Rough figures, taken from calculations and perturbed at random

approximate HSE06 predicts that the N_O-Si_Hf pair in monoclinic HfO2 (remark: N_O–Si_Hf(+4) has rearranged away from the named sites) has a transition level above valence band (+4/+3) of 1.39 eV.